Machine-learning estimates, not calculations

1. wurtzite AlN [P63mc], one Li atom in place of a host Al atom next to an extra N atom between lattice sites: estimated HSE06 (remark: shallow levels aren't counted) distance of the +3/+2 level below the conduction band 5.48 eV